# Machine-learning estimates for possibly hypothetical materials (not calculations)

## Si(001) covered by Co2Si, with Cl segregated at the interface
ML-r2SCAN with HSE06 band edges results
remark: this method failed a lab check
electron barrier height: 0.62 eV

## β-Ga2O3(010) covered by ErSb
ML-r2SCAN with HSE06 band edges results
remark: this method failed a lab check; 4f levels left out
electron barrier height: 0.15 eV

## InGaP2(110) covered by RuB2
ML-r2SCAN with HSE06 band edges results
remark: this method failed a lab check
electron barrier height: 0.74 eV

## Si(001) covered by TaPd3, with Cl segregated at the interface
ML-r2SCAN with HSE06 band edges results
remark: this method failed a lab check
electron barrier height: 0.55 eV

## Ti3Au on β-Ga2O3(010)
ML-r2SCAN with HSE06 band edges results
remark: this method failed a lab check
electron barrier height: 0.09 eV

## GaN(0001) covered by HfSi
ML-r2SCAN with HSE06 band edges results
remark: this method failed a lab check
electron barrier height: 0.51 eV

## ScB12 on AlGaN2(000-1)
ML-r2SCAN with HSE06 band edges results
remark: this method failed a lab check
electron barrier height: 0.85 eV

## AlGaN2(0001) covered by RuSb
ML-r2SCAN with HSE06 band edges results
remark: this method failed a lab check
electron barrier height: 1.11 eV

## AlGaN2(0001) covered by YIr2
ML-r2SCAN with HSE06 band edges results
remark: this method failed a lab check
electron barrier height: 1.55 eV

## TiAl3 on Ge(110)
ML-r2SCAN with HSE06 band edges results
remark: this method failed a lab check
electron barrier height: 0.45 eV

## O-terminated diamond(001) covered by YB2
ML-r2SCAN with HSE06 band edges results
remark: this method failed a lab check
electron barrier height: 3.65 eV

## β-Ga2O3(-201) covered by Ru2Si
ML-r2SCAN with HSE06 band edges results
remark: this method failed a lab check
electron barrier height: 0.16 eV